* TiAl₃ (112) contact to MgTiO₃ (0001): ML-r2SCAN+rVV10 with HSE06 band edges (remark: this method failed a lab check) n-type Schottky barrier height 0.9 eV
* monoclinic Rb₃NaAlTlBr₁₀ (P2/m, #10): ML-r2SCAN+rVV10 G-modulus 7 GPa
* tetragonal Mg₃Cr₂F₁₂ (P4̄2₁m, #113): ML-r2SCAN enthalpy of formation -3.4 eV/atom
* triclinic KRbPbF₆ (P1̄, #2): ML-r2SCAN0 ε_inf 2.0
* orthorhombic La₂AgAu (Pmn2₁, #31): ML-r2SCAN estimated energy band gap 0.0 eV
* GaTiAsO6 (P1): ML-r2SCAN+rVV10 me* 1.6 m0
* Ba₂SnO₄ (001) on a ZnTe (110) substrate: ML-r2SCAN+rVV10 with HSE06 band edges band offset VBM(Ba₂SnO₄) − VBM(ZnTe) -1.5 eV
* LaCu₂ (0001) with a NbRh₃ (111) overlayer: ML-r2SCAN+rVV10 (remark: this method failed a lab check) ideal work of separation (W_sep) 3.8 J m⁻²
* tetragonal MgSnAs₂ (I4̄2d, #122), Tm substituting for Sn, in the growth that favours it most: ML-r2SCAN+rVV10 with HSE06 band edges (remark: further charges may be stable) E_form (EF at midgap) 2.0 eV
* a-Zr-W-O-N (cation ratio Zr:W = 94:6, N/(N+O) = 0.67): ML-r2SCAN+rVV10 (remark: a learned potential made the glass) dens. 5.8 g/cm^3
* triclinic Ba₄Mn₂Al₂CrS₁₂ (P1̄, #2): ML-r2SCAN+rVV10 valence-band hole effective mass 7 m0
* Na8Ta2Cr3NiO15 (P-1): ML-r2SCAN+U (remark: without LO-TO splitting) maximum zone-center phonon frequency (no LO-TO splitting) 747 cm⁻¹